Note: every value here is a machine-learned estimate of the named method's result; none was calculated or measured. Some random noise has been added.

If you need the binding energy (positive if they attract) (between neutral defects) for B on Si's site next to N on Si's site in zinc-blende SiGe (F-43m, an ordered alloy), ML-hybrid DFT (HSE06) gives 0.96 eV.
[ML-DFT (r2SCAN)] The segregation energy for substitutional S on the Ge site where Lu3Si5 (AlB2 type with ordered vacancies) meets Ge(110) (remark: an idealized interface) is -2.2 eV.
Question: For substitutional Zr neighboring substitutional P in C (Fd3̄m), what is the binding energy (positive if they attract) (between neutral defects) in ML-hybrid DFT (HSE06)? Answer: 0.2 eV.
The entry for the first-neighbour pair formed by one Ga atom in place of a host W atom and the S monovacancy in monolayer WS2 records the ML-hybrid DFT (HSE06) neutral-pair binding energy (positive when the pair is more stable than its separate neutral parts) as 1.56 eV.
The entry for the Zn_Si substitutional defect at the interface between Pt3In and Si(100) (remark: an idealized interface) records the ML-DFT (r2SCAN) energy of segregation (dopant at the optimal interface site minus dopant in the semiconductor) as -1.8 eV.
System: W(110) on RhSi(001) (FeSi structure) with an amount of C equivalent to 1/3 ML between them (remark: not checked against measurements); functional: ML-DFT (r2SCAN); work of separation: 2.7 J m-2.
With ML-r2SCAN+rVV10, the work of separation (relaxed, with the impurity staying on whichever surface gives the lower energy) for the RuAl(110)/YF3(111) (β-YF3 structure) stack with S impurities at 5.9e14 cm⁻² between the layers (remark: this method failed a lab check: a work of adhesion's change between two substrates) is 0.48 J m-2.
